Neural-network predictions for possibly hypothetical materials (not calculations)

With ML-r2SCAN meta-GGA, we obtain for a (110)-oriented surface of Zn2Be2Se3S (space group Pmn21, orthorhombic) an ionization energy of 6.3 eV.

Calculations on a (102)-oriented surface of intermetallic CuOs (space group P21/c, monoclinic) with ML-r2SCAN meta-GGA yield a work function of 4.9 eV.

With ML-r2SCAN+rVV10 with HSE06 band edges, we obtain for a K-on-Hf antisite (KHf) in potassium hafnium selenide K4HfSe4 (space group P42/nmc, tetragonal) (optimal growth conditions for forming the defect) (remark: further charges may be stable) a formation energy with Fermi level in mid gap of 2.0 eV.

With ML-r2SCAN meta-GGA, we obtain for the strontium lanthanum aluminum oxide SrLaAlO4 (space group P212121, orthorhombic) a mean linear thermal expansion at 300 K of 10 ppm/K.

Calculations on intermetallic Eu2Ni2Li (space group Immm, orthorhombic) with ML-r2SCAN meta-GGA yield a predicted band gap of 0.0 eV.

With ML-r2SCAN with hybrid band edges, we obtain for the GaN/a-Ho0.8Nb0.2O1.7 interface (remark: a learned potential made the glass; this method failed a lab check; 4f levels left out) an electron barrier of 1.3 eV.

With ML-r2SCAN meta-GGA, we obtain for AcZnSnRuF13 (space group P21/c, monoclinic) (remark: without LO-TO splitting) a highest zone-center phonon of 651 cm⁻¹.

With ML-r2SCAN+U, we obtain for a (010)-oriented surface of barium manganese tantalum oxide Ba4MnTaO8 (space group Cmmm, orthorhombic) a surface energy of 0.5 J/m².

Calculations on CrAsO5 (space group C2/c, monoclinic) with ML-r2SCAN+U (remark: without LO-TO splitting) yield a highest zone-center phonon of 954 cm⁻¹.

With ML-HSE06 hybrid DFT, we obtain for a vacant O site (VO) in rubidium mercury oxide Rb2HgO2 (space group I4/mmm, tetragonal) (remark: further charges may be stable) a transition level above valence band (+1/0) of 1.3 eV.

Calculations on a (013)-oriented surface of potassium uranium molybdenum oxide K6U2Mo4O21 (space group P-1, triclinic) with ML-r2SCAN+U+rVV10 yield a surface energy of 0.4 J/m².

Calculations on amorphous As36Ga21S43 with ML-r2SCAN+rVV10 (remark: a learned potential made the glass) yield a formation energy of -0.3 eV/atom.

Calculations on the K2Sn(OH)6 homobilayer with ML-r2SCAN+rVV10 (remark: this method failed a lab check) yield a work of separation of 0.42 J/m².

With ML-r2SCAN meta-GGA, we obtain for a (211)-oriented surface of yttrium palladium hydride Y2Pd6H (space group Fm-3m, cubic) a surface energy of 1.6 J/m².

Calculations on a-Si0.54B0.46OxNy (N/(N+O) = 0.06) with ML-r2SCAN+rVV10 (remark: a learned potential made the glass) yield a Young's modulus of 48 GPa.

Calculations on the potassium sodium silver bromide KNa2AgBr4 (space group I-4m2, tetragonal) with ML-r2SCAN+rVV10 (remark: without LO-TO splitting) yield a highest zone-center phonon of 173 cm⁻¹.

Calculations on 1L PdSe2 contacted by PdBi2 with ML-r2SCAN+rVV10 yield a unrelaxed work of separation of 0.4 J/m².

Calculations on amorphous Zr51Si32B17 oxynitride with 11% N with ML-r2SCAN+rVV10 (remark: a learned potential made the glass) yield a Young's modulus of 102 GPa.

With ML-r2SCAN+rVV10 with HSE06 band edges, we obtain for cubic BAs(110) on monoclinic As2Te3(001) a valence offset (film less substrate) of -0.1 eV.

Calculations on a K interstitial (K_i) in KRuTeO6 (space group P312, trigonal) (optimal growth conditions for forming the defect) with ML-r2SCAN with HSE06 band edges (remark: further charges may be stable) yield a formation energy with Fermi level in mid gap of 0.8 eV.

Calculations on MnNb8Zn3Sn4 (space group Pm-3m) with ML-r2SCAN meta-GGA yield a plasma frequency of 3.0 eV.

Calculations on NaMg2(AsO3)2(OH) (space group Pnma, orthorhombic) with ML-HSE06 hybrid DFT yield a predicted band gap of 5.8 eV.

Calculations on a-S10Sb26Te64 with ML-r2SCAN meta-GGA (remark: a learned potential made the glass) yield a static dielectric constant of 41.

Calculations on Na13ZnCd4Cu3 (space group P4/mmm) with ML-r2SCAN meta-GGA (remark: without LO-TO splitting) yield a highest zone-center phonon of 237 cm⁻¹.

With ML-r2SCAN+rVV10, we obtain for Pnnm Zr2Se(010) on Fm-3m MgO(100) (remark: this method failed a lab check) a work of separation of 0.9 J/m².

Calculations on a grossite CaAl4O7(110)/cubic SrF2(111) junction with ML-r2SCAN+rVV10 (remark: this method failed a lab check) yield a work of separation of 1.3 J/m².

With ML-r2SCAN with HSE06's shift, we obtain for a-SiO2-Al2O3-CaO-Y2O3 (18.7 mol% CaO, 10.5 mol% Al2O3 and 6.4 mol% Y2O3, balance SiO2) (remark: a learned potential made the glass; this method failed a lab check) a predicted Tauc gap of 6.6 eV.

Calculations on V in Pt at 800 K with ML-r2SCAN meta-GGA yield a free energy of segregation to grain boundaries of 0.0 eV.

With ML-r2SCAN+rVV10, we obtain for a-Ge30S17Sb31Te22 (remark: a learned potential made the glass) a Young's modulus of 30 GPa.

With ML-r2SCAN with HSE06 band edges, we obtain for the ZrNi/diamond(110) contact (remark: this method failed a lab check) an electron barrier of 4.3 eV.

With ML-r2SCAN with HSE06's shift, we obtain for amorphous Cu72Al28 oxynitride with 61% N (remark: a learned potential made the glass; this method failed a lab check) a predicted Tauc gap of 2.7 eV.

Calculations on a body-centered cubic Nb(110)/cubic C(100) junction with ML-r2SCAN+rVV10 (remark: this method failed a lab check) yield a work of separation of 5.5 J/m².